N and Li on each other's sites in Li2Al7O2N6F in I-4m2 (charge: 0) was studied in ML-r2SCAN, where its close anti-site pair energy equals 7.4 eV.
Ca2TaCeP4 in P2/m was studied in ML-r2SCAN, where its free-carrier plasma frequency equals 2.3 eV.
Within ML-r2SCAN, Al2 La1 Tb1 in R-3m is found to have a rigidity modulus of 37 GPa.
Within ML-r2SCAN+rVV10 with HSE06 band edges, R-3m KLaO2(10-14) on I4/mcm BaTe2(112), fit 2 is found to have a valence band lineup (KLaO<sub>2</sub> measured from BaTe<sub>2</sub>) of -2.0 eV.
Within ML-r2SCAN, Fe3 La2 Ni1 in R-3m is found to have a free-carrier plasma frequency of 2.9 eV.
Ca2 N2 Sr1 in P-43m was studied in ML-DD-r2SCANH with spin-orbit coupling, where its estimated electronic band gap equals 2.5 eV.
amorphous La54Zn46 oxide was studied in ML-r2SCAN with HSE06's shift (remark: a learned potential made the glass; this method failed a lab check), where its estimated band gap energy by the Tauc method equals 3.9 eV.
Cr1 La2 O5 in P2<sub>1</sub>2<sub>1</sub>2<sub>1</sub> was studied in ML-r2SCAN+U, where its average electron effective mass equals 17 mₑ.